Surrogate-model predictions

* monoclinic HfO2 (P21/c), nearest-neighbour configuration of Nb occupying one Hf site and one Fe atom in an interstitial position: ML-estimated HSE06 binding energy with the Fermi level at the conduction band's bottom 0.18 eV
* 4H-SiC (P63mc), F on C's site next to interstitial vanadium (V, which isn't a vacancy): surrogate DFT-HSE06 binding energy of the complex (> 0 is attractive) for F_{C} (q = 0) + vanadium_{i} (q = -1) -> (F_{C}-vanadium_{i}) (q = -1) 2.73 eV
* cassiterite (SnO2), Co at an interstitial site in the first coordination shell of F on the O sublattice: surrogate HSE06 pair binding energy (F_O(+1) + Co_i(+1) → F_O–Co_i(+2)) -0.28 eV
* wurtzite GaN, S_N-Cr_i pair: surrogate HSE06 complex binding energy for total charge +2 -0.64 eV
* monoclinic Ga2O3, Co at an interstitial site as a nearest neighbour of substitutional Be on the Ga site: ML-predicted HSE06 neutral binding energy 4.03 eV
* ZB InP, substitutional Al on the In sublattice paired with a Mn_In substitution: ML-HSE06 E_B (neutral) 0.02 eV
* bixbyite Sc2O3, Cu on the Sc sublattice with the Ni_Sc substitutional defect as its nearest neighbour: ML-predicted HSE06 reaction energy gain for Cu_Sc(-2) + Ni_Sc(-1) → Cu_Sc–Ni_Sc(-3) -0.05 eV
* α-Al2O3, complex of As on the Al sublattice and Zr occupying one Al site at nearest-neighbour separation: surrogate HSE06 binding energy associated with As_Al(-2) + Zr_Al(-1) → As_Al–Zr_Al(-3) 1.39 eV